Estimates, from a fitted model

# ML-estimated bandgap [eV]; ML-estimated Youngs modulus [GPa]
CuPtO1.3S0.7 is 0.82 92
BAs0.9934O0.0066 is 1.75 282
K0.06Rb0.94F is 9.98 33.4
RbAgCd0.8Hg0.2S2 is 2.34 34.2
Zn5.78YSi0.22O8 is 3.33 130
K0.6Rb1.4SeBr6 is 2.09 18.3
Ag0.088Cu0.792Ga0.815Ge0.17S2 is 2.21 87
MgIn4Sb4Se is 0.55 51
Zn2Ge3Pb12Br12O14 is 3.24 37.2
NaFeAs2O7 is 2.42 96
ZnSb2TeO7 is 3.56 95
Rb3Sc3In2S6O21 is 4.88 54
Zn0.86Mn0.14S is 3.47 79
Tb4GaAsS9 is 2.29 83
InP0.9Sb0.1 is 1.12 80
K2Hg0.94Se4SnAs0.06 is 2.09 27.1
BeSbTe3 is 0.77 37.7
Li4.37Ga0.89Sn0.228Sb0.012Se4 [P-3m1] is 2.59 44.5
Eu0.5Sr0.5Se is 2.22 71
Cd0.98Hg0.02Se is 1.60 42.6
RbBr3 is 2.44 11.1
Te0.99Se0.01O2 is 3.56 53
K3Ag9(PS4)4 is 2.70 34.7
In0.01Cr0.99GeTe3 is 0.38 43.9
CsSnICl2 is 2.08 23.8
Mg0.4Mn0.6SiN2 is 3.69 248
Cs2Pd3S3.9Se0.1 is 1.59 23.4
La0.68In0.75Te2Al0.25Ag0.3 is 0.74 48.3
MnBiO2Br is 2.39 64
ZrSe1.94S0.06 is 1.13 57
Ag2SiS2Se is 2.41 41.2
Ag2GeF2(SO3)2 [Cmce] is 3.71 30.5